These calculated values have been blurred a little, so none is exact

Crystal & Space group & Case & Functional & Result \\
\hline
4H-carborundum & P6$_{3}$mc, No. 186 & Al$_{\mathrm{Si}}$-P$_{\mathrm{Si}}$ complex & approximate HSE06 & binding energy (positive if they attract) (between neutral defects) 3.98 eV \\
elemental silicon & - & B$_{\mathrm{Si}}$-C$_{\mathrm{Si}}$ complex & approximate HSE06 & binding energy (positive if they attract) (Fermi level at mid-gap) -0.58 eV \\